Properties predicted by machine learning for real and hypothetical materials (not first-principles results)

Task: estimate the ML-r2SCAN+rVV10 result for a film of RbSmS2(0001) on Pt(111).
Answer: shortest nearest-neighbour distance across the interface 3.31 angstrom

Q: What does ML-DFT-r2SCAN give for ZrPd3 in Pm-3m?
A: The phonon free energy at 100 K is 22.5 meV/atom.

Q: What does ML-r2SCAN+rVV10 shifted to the HSE06 gap give for trigonal TlLaSnCl6 in P-31c?
A: The direct contribution to the absorption coefficient at 589 nm is 0.0 per μm.

Task: estimate the ML-DFT-HSE06 result for tetragonal Pb12Sb9O20F29 in I4/m.
Answer: estimated direct band gap with SOC 4.36 eV